Calculated results with some random noise added

The Mg_Hf-N_O complex in HfO2 in Pca21 was studied in approximate HSE06, where its fixed-charge binding energy (q = -3) equals -0.94 eV.